At the ML-DFT (r2SCAN) level, an amorphous SiO2–HfO2 dielectric stack incorporating a layer of Sn–Ba–O with cation fractions of 75% Sn and 25% Ba (remark: a learned potential made the glass; this method failed a lab check; the HfO2 is largely crystalline) shows a V_t shift of -0.442 V. At the ML-DFT (r2SCAN) level, amorphous SiO2/HfO2 with an oxide layer of 75% In and 25% Lu (remark: a learned potential made the glass; this method failed a lab check; the HfO2 is largely crystalline) shows a V_t shift of -0.159 V.